| crystal | space group | functional | remark | result |
|---|---|---|---|---|
| LiDyGeS₃ | P2₁/m, monoclinic | ML-r²SCAN+rVV10 shifted to the HSE06 gap | 4f levels left out | estimated absorption threshold measured from the band-gap energy 0.230 eV |
| Mg₃S₂Te | P2₁/c, monoclinic | ML-r²SCAN+rVV10 | - | mass per unit volume 3.21 g/cm³ |
| NbNi2Pd2 | C2/m | ML-r2SCAN | - | Im ε_inter at ħω = 1 eV 42.3 |
| Hf₄Th₆Ti₂SiN₁₂ | P3̄m1, trigonal | ML-r2SCAN | - | Im ε_inter at ħω = 2 eV 7.1 |
| Cs₂In₅Te₆Br₄ | Pnna, orthorhombic | ML-r²SCAN+rVV10 | - | electron effective mass along the c axis 0.73 m_e |
| V₁₂NiGe₃ | Pmmm, orthorhombic | ML-r2SCAN | - | visible light transmittance of a 10 nm film 15.3 % |
| Sr₂Pd₄Ge₃Bi | P4̄m2, tetragonal | ML-r2SCAN | - | elastic constant C11 123 GPa |
| Cs2WS4 | Pnma | ML-r²SCAN+rVV10 and r²SCAN | - | polaron binding energy for electrons 54 meV |